Neural-network predictions for known or invented materials.

Compound  Space group  Theory  Lattice vibrational free energy at 600 K [meV per atom]
N3TiZn2  Cmc21, No. 36  ML-r2SCAN  -53
Ba3Al10TiO20  P31m  ML-r2SCAN  -14
Sc2W4O15  P21/c  ML-r2SCAN  -53
SrCaHfSnO6  F-43m  ML-r2SCAN  -78